Estimates, from a fitted model

Columns: ML-estimated highest Γ-point phonon frequency [cm^-1]; ML-estimated average volume per atom [Å³]
O2 Si1 Y1 | 728 14.73
I1 Si2 | 542 27.8
Ir1 N1 Ti1 | 538 11.44
Li2 Ni1 O8 Te2 (P-1) | 792 10.58
Be1 Ge1 P2 (I-42d) | 601 17.39
Bi2 Se5 Si1 | 422 26.8
Ga1 Ge2 K1 O6 | 929 13.20
I1 O4 W1 Y1 | 918 18.67